| Formula | Space group | Method | Conduction-band spin-splitting coefficient α [eV Å] |
|---|---|---|---|
| SrGa2Se4O12 | P-1 | ML-r²SCAN+SOC | 0.000 |